Surrogate-model predictions

Q: What does surrogate HSE06 give for a nitrogen interstitial beside a Se_C substitution in 4H-SiC in P63mc?
A: The binding energy of the neutral pair is 1.22 eV.

Task: estimate the estimated HSE06 result for a single Mn interstitial and Y on the Al sublattice on neighbouring sites in α-Al2O3 (remark: shallow levels aren't counted).
Answer: transition level above valence band (0/-1) 7.01 eV

Q: What does estimated HSE06 give for a complex of the Sr-on-Hf substitution and Li on the Hf sublattice at nearest-neighbour separation in baddeleyite-type HfO2?
A: The neutral-state association energy is 1.71 eV.